{"formula": "Ag4Zn2Ga3", "sg": "C2/m", "xc": "ML-DFT-r2SCAN", "bulk modulus divided by modulus of rigidity": 3.90}